Compound, Symmetry, Functional, Remark, Result
(130)-oriented Ti₃GaC surface, "Cmcm, No. 63", an ML model of the study of adsorption in HSE06 (starting from r2SCAN's structures), -, adsorption energy of Cl by HSE06 -2.68 eV
monolayer WSSe (S side down) in contact with Ir (100), -, ML-r2SCAN+rVV10, -, unrelaxed work of separation 1.65 J/m²
Ba₂GaTaO₆, "P2₁/c, No. 14", ML-DFT-r2SCAN, -, mean electron mass 1.51 electron masses
(112)-oriented ScZr₂Pt surface, "Cmcm, No. 63", ML-DFT-r2SCAN, -, surface energy 1.66 J/m²
C₂₈H₃₀O₂N₈Se₈Te₄, "P1̄, No. 2", ML-HSE06+D3, -, estimated band gap 1.00 eV
dialuminium titanium pentaoxide (Al₂TiO₅), "Pbam, No. 55", ML-DFT-r2SCAN, -, estimated band gap 2.88 eV
Al(Mn) alloy at 800 K, -, ML-DFT-r2SCAN, -, free energy of segregation to grain boundaries -0.09 eV
PbZr₀.₇₅Sn₀.₂₅O₃/PbZr₀.₂₅Ge₀.₇₅O₃ interface on La₀.₅Y₀.₅ScO₃(001), -, an ML model of a dielectric-dependent hybrid with spin–orbit coupling, this method failed a lab check, electron barrier from the first layer into the second -0.20 eV
Mg₈Hg₃RuS₁₂, "P1, No. 1", ML-r2SCANh, -, estimated band gap 1.46 eV
"SiHfAlLaOxNy glass (Si:Hf:Al:La = 42:28:24:6, O:N = 87:13)", -, ML-r2SCAN+rVV10, a learned potential made the glass, Young's modulus 113 GPa
"R3̄m SrCN₂ (112̄0) on P6₃mc ZnO (0001)B, lattice match 2", -, ML-r2SCAN+rVV10, this method failed a lab check, work of separation 1.40 J/m²
Sr₄In₃F₁₇, "P1, No. 1", ML-DFT-r2SCAN, -, estimated band gap 5.35 eV